Surrogate-model predictions

With ML-r2SCAN, we obtain for Ar migration by the interstitial mechanism in HfZrO4 (Pc) (ordered ferroelectric, charge 0) a diffusion barrier of 1.52 eV.

Calculations on interstitial P atoms [+5] in Cu2O (cuprite) with estimated r2SCAN yield a rate-limiting migration barrier of 1.7 eV.

Calculations on Mg in interstitial configuration [+2] in ZnTe (F-43m) (zinc-blende) with ML-HSE06 yield an activation energy for migration of 0.73 eV.

With estimated r2SCAN, we obtain for I_Ta–V_Ta pair in bcc Ta a rate-limiting migration barrier of 1.12 eV.

With ML-r2SCAN, we obtain for diffusing Ca interstitials with charge +2 in SiC (3C) an activation energy for migration of 2.25 eV.

With ML-predicted r2SCAN, we obtain for the I_O–V_O complex, q = +3 in rock-salt MgO a migration enthalpy of 3.29 eV.

With ML-predicted r2SCAN, we obtain for Pd_int with charge +2 in BN (zinc-blende) a kinetic barrier to long-range diffusion of 2.21 eV.

With ML-predicted HSE06, we obtain for the Ga_Zr-V_Zr pair, q = -5 in ZrO2 (P42/nmc) (tetragonal) a diffusion barrier of 2.62 eV.

With ML-predicted r2SCAN, we obtain for Mo(i)(+3) in AlN (P63mc) (wurtzite) a migration energy of 2.21 eV.

Calculations on Cr_i^+2 in α-Al2O3 with ML-estimated r2SCAN yield a migration energy of 3.8 eV.

With ML-r2SCAN, we obtain for Ta in interstitial configuration carrying total charge 0 in orthorhombic Si2N2O a long-range migration barrier of 0.98 eV.

Calculations on diffusing Nb interstitials [+1] in rhombohedral LaAlO3 with surrogate HSE06 yield an activation energy for migration of 2.19 eV.

With ML-predicted r2SCAN, we obtain for the +3 state of the interstitial Sc atom in ZnS (F-43m) (zinc-blende) a migration energy of 1.45 eV.

Calculations on diffusing P interstitials, q = +3 in bixbyite Y2O3 with estimated r2SCAN yield an energy barrier for diffusion (excluding formation) of 1.93 eV.

Calculations on Br_int [-1] in silicon with ML-estimated r2SCAN yield an energy barrier for diffusion (excluding formation) of 1.02 eV.

With estimated r2SCAN, we obtain for Br in interstitial configuration carrying total charge +1 in LiTaO3 (rhombohedral) a long-range migration barrier of 1.15 eV.